formula	space group	case	functional	remark	result
SrFe3Si2O8(OH)	P21/c	-	ML-r²SCAN+U	-	electron band mass 18.8 mₑ
chalcopyrite-ordered GaInAs2	-	As_Ga center	ML-HSE06	further charges may be stable	donor level (1+/0) above E_v 0.68 eV
Ga(OH)3	P212121	-	ML-HSE06	-	high-frequency dielectric constant 2.85
CaZn2Ga2P4	R-3m	-	ML-r2SCAN	-	formation energy -0.59 eV per atom
Ba2SmTaO6	Cmce	-	ML-HSE06	-	high-frequency dielectric constant 4.05
Ta7N8	P-1	(10-1) surface	ML-RPBE	-	CO adsorption energy (RPBE) -1.19 eV
β-Al1.25Ga0.75O3/β-Al0.75In0.25GaO3 on β-AlIn0.25Ga0.75O3(001)	-	-	an ML model of a dielectric-dependent hybrid + SOC	this method failed a lab check	valence band offset E_v(β-Al1.25Ga0.75O3) − E_v(β-Al0.75In0.25GaO3) -0.17 eV
Gd4N2SeS2	C2/m	-	ML-HSE06	-	predicted band-gap energy 2.05 eV